Learned estimates of DFT results for known or invented materials.

At the ML-r²SCAN level, the Zr3Au–α-Ga2O3(0001) interface shows an interface energy of -4.53 J/m².
According to ML-r²SCAN, the ScCu–Si(001) interface, with Be segregation has an interface energy of -0.43 J/m².